{"formula": "RhH6N6O5", "sg": "P-1, no. 2", "xc": "ML-r2SCAN+rVV10", "distance to the next conduction band [eV]": 0.70}